# ML estimates for known or invented materials

Calculations on C14H14ClNO6 (P-1) with ML-DFT-HSE06 yield a predicted band gap E<sub>g</sub> of 3.3 eV.